Estimated by a model fitted to DFT

β-silicon nitride, pair made of substitutional cadmium on the silicon site and substitutional cadmium on the silicon site (Cd$_{\mathrm{Si}}$–Cd$_{\mathrm{Si}}$) by estimated HSE06 hybrid DFT (remark: shallow levels aren't counted) → transition level ε(0/−1) measured from the VBM 0.91 eV
zinc-blende GaAs (F-43m), O on As's site next to interstitial N by surrogate HSE06 hybrid DFT (remark: shallow levels aren't counted) → transition level ε(+1/0) measured from the VBM 0.02 eV
monoclinic zirconium dioxide (P2$_{1}$/c), pair made of a fluorine interstitial and substitutional zinc on the zirconium site (F$_{\mathrm{i}}$–Zn$_{\mathrm{Zr}}$) by estimated HSE06 hybrid DFT (remark: shallow levels aren't counted) → transition level ε(0/−1) measured from the VBM 1.05 eV
alpha-aluminum oxide, pair made of substitutional zinc on the aluminum site and substitutional iodine on the oxygen site (Zn$_{\mathrm{Al}}$–I$_{\mathrm{O}}$) by ML-predicted HSE06 hybrid DFT (remark: shallow levels aren't counted) → transition level ε(0/−2) measured from the VBM 7.73 eV
MgO (Fm-3m), N on O's site next to Te on O's site by surrogate HSE06 hybrid DFT (remark: shallow levels aren't counted) → transition level ε(+2/+1) measured from the VBM 1.51 eV
2H-molybdenum disulphide (P6$_{3}$/mmc), pair made of a potassium interstitial and substitutional rhenium on the molybdenum site (K$_{\mathrm{i}}$–Re$_{\mathrm{Mo}}$) by estimated HSE06 hybrid DFT (remark: shallow levels aren't counted) → transition level ε(+1/0) measured from the VBM 1.42 eV
monoclinic HfO2 (P21/c), Fe on Hf's site next to interstitial Mn by surrogate HSE06 hybrid DFT (remark: shallow levels aren't counted) → transition level ε(−2/−3) measured from the VBM 5.08 eV
wurtzite aluminum nitride (P6$_{3}$mc), pair made of substitutional tellurium on the nitrogen site and substitutional carbon on the nitrogen site (Te$_{\mathrm{N}}$–C$_{\mathrm{N}}$) by ML-estimated HSE06 hybrid DFT (remark: shallow levels aren't counted) → transition level ε(+2/+1) measured from the VBM 1.16 eV
2H-tungsten diselenide, pair made of a carbon interstitial and substitutional carbon on the selenium site (C$_{\mathrm{i}}$–C$_{\mathrm{Se}}$) by estimated HSE06 hybrid DFT (remark: shallow levels aren't counted) → transition level ε(+1/0) measured from the VBM 0.03 eV
HfSiO4 (I41/amd), F on O's site next to interstitial Fe by ML-predicted HSE06 hybrid DFT (remark: shallow levels aren't counted) → transition level ε(+2/+1) measured from the VBM 3.46 eV
cubic yttria, pair made of substitutional scandium on the yttrium site and substitutional germanium on the yttrium site (Sc$_{\mathrm{Y}}$–Ge$_{\mathrm{Y}}$) by ML-HSE06 hybrid DFT (remark: shallow levels aren't counted) → transition level ε(−2/−3) measured from the VBM 5.22 eV
CuAu-I ordered InGaAs$_{2}$, pair made of a fluorine interstitial and substitutional tungsten on the indium site (F$_{\mathrm{i}}$–W$_{\mathrm{In}}$), alloy in an ordered configuration by ML-estimated HSE06 hybrid DFT (remark: shallow levels aren't counted) → transition level ε(+1/0) measured from the VBM 0.47 eV
carbon (Fd-3m), pair made of an oxygen substitutional and an iron substitutional (O$_{\mathrm{C}}$–Fe$_{\mathrm{C}}$) by surrogate HSE06 hybrid DFT (remark: shallow levels aren't counted) → transition level ε(0/−1) measured from the VBM 3.45 eV
anatase titania, pair made of a fluorine interstitial and substitutional aluminum on the titanium site (F$_{\mathrm{i}}$–Al$_{\mathrm{Ti}}$) by ML-predicted HSE06 hybrid DFT (remark: shallow levels aren't counted) → transition level ε(−1/−2) measured from the VBM 1.32 eV
β-gallium(III) oxide, pair made of a chlorine interstitial and substitutional tellurium on the oxygen site (Cl$_{\mathrm{i}}$–Te$_{\mathrm{O}}$) by surrogate HSE06 hybrid DFT (remark: shallow levels aren't counted) → transition level ε(+5/+3) measured from the VBM 0.59 eV
A-type lanthana, pair made of a nitrogen interstitial and substitutional nitrogen on the oxygen site (N$_{\mathrm{i}}$–N$_{\mathrm{O}}$) by estimated HSE06 hybrid DFT (remark: shallow levels aren't counted) → transition level ε(+6/+4) measured from the VBM 1.2 eV